Machine-learning estimates, not calculations

surrogate r²SCAN+rVV10 gives cubic CoSi(100)/bcc Ta(110) an ideal work of separation (W_sep) of 4.53 J m-2.
surrogate r²SCAN+rVV10 gives monoclinic Pt3Si(10-1)/chalcopyrite AgAlTe2(101) (remark: this method failed a lab check: work of separation) an ideal work of separation (W_sep) of 1.39 J m-2.
surrogate r²SCAN+rVV10 predicts that tetragonal ZnGeAs2(110)/cubic Mg2Sn(110) has an ideal work of separation (W_sep) of 1.11 J m-2.
surrogate r²SCAN+rVV10 predicts that Heusler Co2MnSn(100)/trigonal Pr2O2S(0001) (remark: this method failed a lab check: work of separation) has an ideal work of separation (W_sep) of 1.86 J m-2.
surrogate r²SCAN+rVV10 gives Pm-3m SrHg(100) on P4/mmm TiAl(110) an ideal work of separation (W_sep) of 2.16 J m-2.
surrogate r²SCAN+rVV10 predicts that hexagonal Ta4AlC3(0001)/orthorhombic Cu3Ge(100) has an ideal work of separation (W_sep) of 4.04 J m-2.
surrogate r²SCAN+rVV10 predicts that a film of Tl(0001) on ZrN(001) (remark: this method has passed no lab check, and failed one on pairs that react) has a separation work of 1.17 J m-2.
surrogate r²SCAN+rVV10 gives fcc Al(111)/zinc-blende ZnTe(111)A (remark: this method failed a lab check: work of separation) an ideal work of separation (W_sep) of 0.6 J m-2.